Estimates, from a fitted model

# ML-estimated heat of formation [eV/atom]
PPd, -0.49
B₂MoGa, -0.30
Tl₂GeFeSe₄, -0.40
Ho₈CoGa₃, -0.47
Rb₂CuF₄, -2.6
RhBi₃, -0.16
LaNi₄, -0.27
dibarium germanate (Ba₂GeO₄), -2.8
cerium(IV) germanate (CeGeO₄), -2.8
ScAu₄, -0.53
LaTi4O6, -3.1
Ca₉Si₄Te₂O₂₁, -3.0
GaRh₂, -0.48
BaCrSe₄, -1.1
SrCe₀.₉₈Y₀.₀₂O₂.₉₇₅ (space group Pnma, #62), -3.5
CeGe₂O₆, -2.5
K₂Zn₂Si₃B₄O₁₅, -2.7
K₀.₂₈Cs₀.₇₂Cl, -2.3
MnCu₆S₈, -0.36
IrOs₂O₆, -1.0
Na₂BaO₂, -2.1
CaCoSi₀.₈₅Ge₀.₁₅, -0.52
SmY₂AsS₂, -2.1
gold monosulfide (AuS), -0.04
K₃Ga₂Ag₃Te₃S₃, -0.76
Fe₄CO₄, -1.3
Ba₃Ga₂O₆ (space group R3̄c, #167), -2.7
Ni2Sn, -0.23
NaScRb₂Cl₆, -2.4
CrBi₃, 0.01
Li₄AlH₇, -0.33
Na2RuF6, -2.5